Formula & Symmetry & Case & Functional & Remark & Formation energy (charge 0, Fermi level at VBM) [eV] \\
\hline
Mg3Si9Ni6Bi6O37 & P1 & Mg vacancy, in the growth that favours it most & ML-r2SCAN with HSE06 band edges & further charges may be stable & 3.04 \\